Predictions of a model fitted to DFT for materials that may not exist (not calculations).

| Compound | Space group | Case | Method | Remark | Result |
|---|---|---|---|---|---|
| P63/mmc C(0001) on Pbcn AlTaO4(001) | - | - | ML-r²SCAN+rVV10 with HSE06 band edges | this method failed a lab check | Schottky barrier height for electrons 0.7 eV |
| PtHf₇S₁₆(221) surface | C2/c, no. 15 | - | ML-r²SCAN | - | E_vac − E_VBM 6.2 eV |
| Mg3LaPt4 | R-3m | (01-18) surface | ML-r²SCAN+rVV10 | - | surface formation energy 1.2 J m-2 |
| Ca₃SbN | P6₃/mmc, no. 194 | - | ML-r²SCAN and r²SCAN+rVV10 | - | ε_s 22 |
| Sc₆NiRu₂(211) surface | Ia3̄d, no. 230 | - | ML-r²SCAN | - | work function 3.2 eV |
| Ni | P6₃/mmc, no. 194 | dilute Hf solute | ML-r²SCAN | - | solution energy relative to the elemental solute -1.0 eV |
| amorphous SiO2/HfO2 with an oxide layer of 75% Sr and 25% Zr | - | - | ML-r²SCAN | a learned potential made the glass; this method failed a lab check; the HfO2 is largely crystalline | threshold voltage shift ΔV_th -0.95 V |
| ErPt₆Ga(100) surface | P4/mmm, no. 123 | - | an ML model of the study of adsorption in HSE06+D4 (starting from r²SCAN's structures) | - | Cl adsorption energy (HSE06+D4) -1.7 eV |
| β-(AlₓGa₁₋ₓ)₂O₃ (x = 0.125)/β-Al₀.₂₅In₀.₅Ga₁.₂₅O₃ heterostructure on a (001) β-Al₀.₇₅Ga₁.₂₅O₃ substrate | - | - | an ML model of a dielectric-dependent hybrid + spin-orbit coupling | this method failed a lab check | valence band lineup (β-Al₀.₂₅Ga₁.₇₅O₃ measured from β-Al₀.₂₅In₀.₅Ga₁.₂₅O₃) -0.3 eV |
| Hf₃Pt₁₂Al | Cm, no. 8 | - | ML-r²SCAN | - | predicted electronic band gap 0.0 eV |
| Zn2Ti3O8 | R-3m | - | ML-r²SCAN | - | formation enthalpy -2.7 eV atom⁻¹ |
| a-Sc–Ir–Pt (70 at.% Sc, 24 at.% Ir and 6 at.% Pt) | - | - | ML-r²SCAN | a learned potential made the glass | density 7.4 g/cm³ |
| W₄O₁₁ | P2/c, no. 13 | - | ML-r²SCAN | - | shear modulus 74 GPa |
| β-NaN₃ | - | evaluated at temperature T = 300 K | ML-r²SCAN | - | lattice thermal conductivity κ_l in the absence of isotopic disorder 2.5 W/mK |
| melt-quenched amorphous Ge–Sb–Te–S (16 at.% Ge, 23 at.% Sb, 58 at.% Te and 3 at.% S) | - | - | ML-r²SCAN+D3 | a learned potential made the glass | predicted electronic band gap ignoring tail states 1.0 eV |
| 1L BiOI in contact with PdBi₂ | - | - | ML-r²SCAN+rVV10 | - | work of adhesion W_adh for rigid separation 0.3 J m-2 |